(010) orthorhombic LaGe3 surface (No. 63) by ML-r2SCAN meta-GGA → work function φ 4.20 eV
rhombohedral Ta2Pd7La3 (No. 166) by ML-r2SCAN meta-GGA → bulk modulus K 123 GPa
PtHf2S5 (C2/m), S vacancy, in the growth that favours it most by ML-r2SCAN+rVV10 with HSE06 band edges (remark: further charges may be stable) → formation energy for E_F in the middle of the band gap 1.96 eV
monoclinic PdP2 (No. 15), substitutional Te impurity at the P site (TeP) by ML-r2SCAN with HSE06 band edges (remark: further charges may be stable) → trap level E_t − E_v (1+/0) 1.01 eV
rhombohedral Al2Te3 (No. 148) by ML-r2SCAN+rVV10 (remark: without LO-TO splitting) → highest phonon wavenumber at q = 0 (without LO–TO splitting) 354 cm⁻¹
non-crystalline Hf0.67Al0.26Y0.07Ox by ML-r2SCAN meta-GGA (remark: a learned potential made the glass) → ε_s 16.7
KTa0.5Sb0.5O3/SrSn0.5Ge0.5O3 on SrTiO3(001) by an ML model of a dielectric-dependent hybrid + SOC (remark: this method failed a lab check) → band offset VBM(KTa0.5Sb0.5O3) − VBM(SrSn0.5Ge0.5O3) -0.38 eV
TiMnAuP (Pm) by ML-r2SCAN+rVV10 → intraband plasma frequency 2.08 eV
AlP/CdS0.5Se0.3125Te0.1875 on InAs0.9375Sb0.0625(001) by ML-HSE06 + SOC (remark: this method failed a lab check) → band offset CBM(CdS0.5Se0.3125Te0.1875) − CBM(AlP) -0.22 eV
cubic Ni3Fe (No. 221), iron–nickel anti-site defect pair, charge: 0 by ML-r2SCAN meta-GGA → energy cost of swapping two nearby atoms 0.63 eV
tetragonal Zn2Au4La (No. 139) by ML-HSE06 hybrid DFT → predicted energy gap 0.00 eV
(010) orthorhombic SO2 surface (No. 61), from the bulk band edges by ML-HSE06 hybrid DFT → IP 8.56 eV
amorphous Ni54Si22Mg15K9 oxide by ML-r2SCAN meta-GGA (remark: a learned potential made the glass) → ε_s 8.8
cubic Laves phase Rh2Ca by ML-r2SCAN meta-GGA → intraband plasma frequency 4.55 eV
1L-WSi2N4/PdTe2 by ML-r2SCAN+rVV10 with HSE06 band edges (remark: this method failed a lab check) → n-type Schottky barrier 1.73 eV
orthorhombic Sb4SeSO2 (No. 19) by ML-r2SCAN+rVV10 → bulk modulus K 22.4 GPa
RuAl(110) (Pm-3m)/Gd2O3(110) (Ia-3) by ML-r2SCAN+rVV10 (remark: this method failed a lab check) → ideal work of separation 1.42 J/m²
VNi3 on BeTe(110) by ML-r2SCAN with HSE06 band edges (remark: this method failed a lab check) → n-type Schottky barrier 1.66 eV
Ca0.5Pb0.5HfO3/LaScO3 on KNbO3(001) by an ML model of a dielectric-dependent hybrid + SOC (remark: this method failed a lab check) → band offset VBM(Ca0.5Pb0.5HfO3) − VBM(LaScO3) 1.04 eV
tetragonal Zn2AgCa5 (No. 140) by ML-r2SCAN meta-GGA → predicted energy gap 0.00 eV
monoclinic GaScTe2I2 (No. 12), carriers: electrons by ML-HSE06 with spin-orbit coupling where it matters, over all directions → electron effective mass m* 0.70 mₑ
non-crystalline Si-Mg-B-O-N (cation ratio Si:Mg:B = 49:45:6, N/(N+O) = 0.35) by ML-r2SCAN+rVV10 (remark: a learned potential made the glass) → ΔE_f -2.28 eV per atom
F in Ni at 550 K by ML-r2SCAN meta-GGA → ΔG_seg at grain boundaries -1.46 eV
tetragonal Sn2Ta (No. 140) by ML-r2SCAN meta-GGA → heat of formation 0.06 eV per atom